Predictions of a model fitted to DFT for known or invented materials (not first-principles results).

[ML-DFT (r2SCAN)] YPdAg [Pmma]: shear modulus = 26.7 GPa